Ca₄Bi₂O(001) (I4/mmm) grown on SrCaSi(001) (Pnma) by ML-r2SCAN+rVV10 with HSE06 band edges => valence band discontinuity ΔEv (positive if higher in Ca₄Bi₂O) -0.17 eV
manganese(II) selenide (MnSe) [Pnma], manganese vacancy hopping, ion charge: 2, path: the easiest by ML-r2SCAN+rVV10 on a learned potential's paths => migration energy 0.64 eV
Ca2Y2O5 [Pnma] by ML-DFT-r2SCAN => formation enthalpy -3.50 eV per atom
In₀.₁₂₅Ga₀.₈₇₅P–Si₀.₅₃₁₂₅Ge₀.₄₆₈₇₅ heterointerface on Si₀.₂₅Ge₀.₇₅(001) by ML-HSE06 + SOC (remark: this method failed a lab check) => valence band discontinuity ΔEv (positive if higher in In₀.₁₂₅Ga₀.₈₇₅P) -0.46 eV